## AsBa2Fe2P11Si2 in P1
ML-DFT-r2SCAN results
elastic stiffness constant C13: 39 GPa

## Sc3CS in Cmcm
ML-DFT-r2SCAN results
elastic stiffness constant C13: 55 GPa

## GaInPoSe in P3m1
ML-r²SCAN+rVV10 results
elastic stiffness constant C13: 12 GPa

## intermetallic MgV2Ba2 in Immm
ML-DFT-r2SCAN results
elastic stiffness constant C13: 14 GPa

## chromium niobium telluride (CrNb3Te6) in P1
ML-DFT-r2SCAN results
elastic stiffness constant C13: 28 GPa

## intermetallic Mg5TiIn2 in Amm2
ML-DFT-r2SCAN results
elastic stiffness constant C13: 32 GPa

## samarium palladium oxide (Sm4PdO7) in P-1
ML-DFT-r2SCAN results
elastic stiffness constant C13: 96 GPa

## intermetallic MgAg6Zn5 in Cm
ML-DFT-r2SCAN results
elastic stiffness constant C13: 66 GPa